orthorhombic NaP3O8 (space group Pmmn) by ML-r2SCAN → highest Γ-point LO phonon wavenumber 1415 1/cm
Sc3WO6(BO3) (space group P63) by ML-r2SCAN → highest Γ-point LO phonon wavenumber 1363 1/cm
Gd3Bi13O24 (space group P-1) by ML-r2SCAN → highest Γ-point LO phonon wavenumber 655 1/cm
orthorhombic SrMnO2 (space group Ima2) by ML-r²SCAN+U → highest Γ-point LO phonon wavenumber 604 1/cm